Within ML-r²SCAN+rVV10 with HSE06 band edges, Ni2B(211) (I4/mcm)/AgGaTe2(101) (I-42d) (remark: this method failed a lab check) is found to have an electron barrier of 0.58 eV. Within ML-r2SCAN, a crystalline Ta3YN4 gate on a-HfO2, interfacial oxygen 4.5 nm⁻² (remark: a learned potential made the glass) is found to have a unrelaxed work of separation of 4.55 J/m².